ML-DFT-r2SCAN gives Al2As2InSb [No. 36] an absolute hydrostatic piezoelectric constant dh of 0.44 pC/N.

ML-DFT-r2SCAN gives B6Mg4O12Se [No. 217] an absolute hydrostatic piezoelectric constant dh of 0.00 pC/N.

ML-r²SCAN+rVV10 and r²SCAN gives C12H16AgBF4N4O2 [No. 81] an absolute hydrostatic piezoelectric constant dh of 0.02 pC/N.

ML-DFT-r2SCAN gives BaBi2S4 [No. 9] an absolute hydrostatic piezoelectric constant dh of 19.62 pC/N.

ML-r²SCAN+rVV10 and r²SCAN predicts that Li5Mo5Se8Ta [No. 1] has an absolute hydrostatic piezoelectric constant dh of 1.30 pC/N.

ML-r²SCAN+U and HSE06 predicts that Mg11Ti4O16 [C2] has an absolute hydrostatic piezoelectric constant dh of 0.49 pC/N.

ML-r²SCAN+rVV10 and r²SCAN gives Hg3In2Se6 [R3] an absolute hydrostatic piezoelectric constant dh of 1.61 pC/N.

ML-DFT-r2SCAN gives Al2In3P3Sb2 [No. 122] an absolute hydrostatic piezoelectric constant dh of 0.13 pC/N.

ML-DFT-r2SCAN predicts that BeO4Zn3 [No. 31] has an absolute hydrostatic piezoelectric constant dh of 0.40 pC/N.

ML-DFT-r2SCAN gives Ag4La4O4SSe3 [No. 99] an absolute hydrostatic piezoelectric constant dh of 0.44 pC/N.

ML-r²SCAN+rVV10 and r²SCAN gives GaIn7P8 [No. 216] an absolute hydrostatic piezoelectric constant dh of 0.00 pC/N.

ML-r²SCAN+rVV10 and r²SCAN gives Te2SeO7 [Pmn21] an absolute hydrostatic piezoelectric constant dh of 16.62 pC/N.